Machine-learning estimates, not calculations

ML-predicted HSE06 run on wurtzite ZnO, Y_Zn-Be_i pair (remark: shallow levels aren't counted) finished: ε(+3/+1) measured down from the conduction band edge = 0.28 eV
ML-predicted HSE06 run on diamond cubic Si (Fd-3m), complex of a Pd atom occupying a Si site and a Se_Si substitution (remark: shallow levels aren't counted) finished: +2/+1 level below the conduction band minimum = 0.88 eV
ML-estimated HSE06 run on alpha-Al2O3 (R-3c), single Sb atom replacing Al next to the Ni_i defect (remark: shallow levels aren't counted) finished: energy of the +4/+3 transition below the conduction band bottom = 6.21 eV
estimated HSE06 run on monoclinic HfO2, B replacing a Hf atom paired with W at a Hf site (remark: shallow levels aren't counted) finished: charge transition level (0/-1) below the conduction band minimum = 1.8 eV
ML-estimated HSE06 run on α-BeO, complex of substitutional rhenium on the beryllium sublattice and scandium substituting for beryllium (remark: shallow levels aren't counted) finished: transition level below conduction band (+1/0) = 3.31 eV
estimated HSE06 run on 2H-WSe2, C on W's site next to N on Se's site (remark: shallow levels aren't counted) finished: CBM-referenced depth of ε(0/-1) = 1.09 eV
ML-estimated HSE06 run on monoclinic ZrO2 (P21/c), W on the Zr site beside In replacing a Zr atom (remark: shallow levels aren't counted) finished: -1/-2 thermodynamic level below the CBM = 0.21 eV
surrogate HSE06 run on ZrSiO4 (I41/amd), W_Si-Zn_Si pair (remark: shallow levels aren't counted) finished: transition level below conduction band (+2/+1) = 5.75 eV
estimated HSE06 run on bixbyite In2O3, O interstitial next to Be substituting for In (remark: shallow levels aren't counted) finished: 0/-1 thermodynamic level below the CBM = 0.83 eV
ML-HSE06 run on Ge-I, one Sn atom in place of a host Ge atom in the first coordination shell of the Re_Ge substitutional defect (remark: shallow levels aren't counted) finished: distance of the +2/+1 level below the conduction band = 0.5 eV
ML-estimated HSE06 run on 4H-SiC, Ba on the C site paired with O on the C site (remark: shallow levels aren't counted) finished: ε(0/-2) measured down from the conduction band edge = 0.37 eV
ML-predicted HSE06 run on 2H-WS2 (P63/mmc), vacancy left by a missing W atom next to the Lu-on-W substitution (remark: shallow levels aren't counted) finished: depth of the -1/-2 level below the CBM = 0.69 eV
ML-estimated HSE06 run on HfZrO4 (Pc), Be occupying one Zr site paired with substitutional La on the Hf site at nearest-neighbour distance, an ordered alloy (remark: shallow levels aren't counted) finished: ε(-1/-3) measured down from the conduction band edge = 3.7 eV
estimated HSE06 run on beta-Si3N4 (P63/m), In at a site normally held by Si with Br occupying one N site as its nearest neighbour (remark: shallow levels aren't counted) finished: transition level below conduction band (-1/-3) = 0.07 eV
ML-HSE06 run on wurtzite GaN (P63mc), Fe_Ga-Zr_Ga pair (remark: shallow levels aren't counted) finished: energy of the +1/0 transition below the conduction band bottom = 1.07 eV
ML-predicted HSE06 run on zinc-blende GaP, Li at a site normally held by Ga and substitutional Lu on the Ga site side by side (remark: shallow levels aren't counted) finished: ε(-1/-2) measured down from the conduction band edge = 1.64 eV
ML-predicted HSE06 run on molybdenite (MoS2) (P63/mmc), extra, interstitial fluorine atom beside carbon in place of one molybdenum atom (remark: shallow levels aren't counted) finished: transition level below conduction band (-2/-3) = 0.01 eV